Estimated by a model fitted to DFT

compound & symmetry & case & method & remark & result \\
\hline
θ-Al2O3 & - & N-on-O substitution next to interstitial Mn & surrogate HSE06 & shallow levels aren't counted & E(+2/+1) − E_VBM 2.18 eV \\
InGaZnO4 & P2/m & Ge-on-Zn substitution directly beside a single Ta atom replacing Ga, an ordered alloy & ML-predicted HSE06 & - & equilibrium binding energy at mid-gap -1.11 eV \\
c-BN & - & Ti_B substitutional defect and the Ti_B substitutional defect side by side & surrogate HSE06 & - & E_B (neutral) 1.15 eV \\
zinc-blende SiC & - & I-on-Si substitution directly beside the C vacancy & estimated HSE06 & shallow levels aren't counted & thermodynamic +3/+2 level above the valence band 0.43 eV \\